Surrogate-model predictions

ML-estimated r2SCAN run on NiSi (Pnma), Ge_Ni–V_Ni complex, orthorhombic finished: migration barrier = 2.35 eV
ML-estimated HSE06 run on β-Ga2O3, complex of the Ga vacancy and a Ga vacancy finished: binding energy (positive if they attract) (between neutral defects) = 1.65 eV
surrogate HSE06 run on zinc-blende GaAs (F-43m), C_Ga-H_i pair finished: binding energy (positive if they attract) (C_Ga(+1) + H_i(+1) → C_Ga–H_i(+2)) = 0.73 eV
ML-predicted HSE06 run on cubic BN, Ti at a site normally held by B with Mg at a site normally held by B as its nearest neighbour (remark: shallow levels aren't counted) finished: location of ε(-1/-2) above the valence band edge = 5.72 eV
surrogate HSE06 run on zinc-blende SiGe (F-43m), nearest-neighbor pair of a Si atom at an interstitial site and a H atom at an interstitial site, an ordered alloy (remark: shallow levels aren't counted) finished: thermodynamic charge transition level (0/-1) from the valence band = 0.94 eV
ML-estimated HSE06 run on hexagonal La2O3 (P-3m1), first-neighbour pair formed by C occupying one La site and one Li atom in place of a host La atom (remark: shallow levels aren't counted) finished: thermodynamic -3/-5 level above the valence band = 4.3 eV
estimated HSE06 run on 3C-SiC, complex of an interstitial Be atom and the Na_C substitutional defect at nearest-neighbour separation finished: binding energy with pair and constituents neutral = 3.53 eV
ML-HSE06 run on quartz-type GeO2, complex of the Ge monovacancy and Sn occupying one Ge site at nearest-neighbour separation finished: binding energy (positive if they attract) (between neutral defects) = 0.93 eV
ML-predicted HSE06 run on monoclinic ZrO2 (P21/c), C on the O site paired with Fe at a Zr site (remark: shallow levels aren't counted) finished: +2/+1 charge-state transition energy above the VBM = 3.13 eV
surrogate HSE06 run on α-Al2O3 (R-3c), Mn_Al-V_Al pair finished: binding energy of the +3 complex = 0.1 eV
surrogate HSE06 run on HfZrO4 (Pc), V_O vacancy beside Ge on the Zr site, an ordered alloy finished: binding energy with the Fermi level at the conduction band's bottom = 0.4 eV
ML-estimated HSE06 run on bixbyite Y2O3, Si substituting for Y with Te substituting for O as its nearest neighbour (remark: shallow levels aren't counted) finished: ε(+1/-1) referenced to the valence band edge = 4.65 eV
estimated HSE06 run on wurtzite ZnO (P63mc), Ca on Zn's site next to interstitial Ni finished: reaction energy gain for Ca_Zn(0) + Ni_i(0) → Ca_Zn–Ni_i(0) = 0.11 eV
estimated HSE06 run on rutile TiO2 (P42/mnm), Mg occupying one Ti site adjacent to the Sb-on-Ti substitution (remark: shallow levels aren't counted) finished: thermodynamic +1/-1 level above the valence band = 0.42 eV
surrogate HSE06 run on monoclinic HfO2, Al atom occupying a Hf site paired with a Co_i interstitial finished: fixed-charge binding energy for Al_Hf(-1) + Co_i(-1) → Al_Hf–Co_i(-2) = 0.45 eV
ML-HSE06 run on wurtzite GaN, K at an interstitial site next to a single C atom replacing Ga finished: binding energy (attraction positive) for C_Ga(+1) + K_i(+1) + 2 e⁻ → C_Ga–K_i(0) = 1.05 eV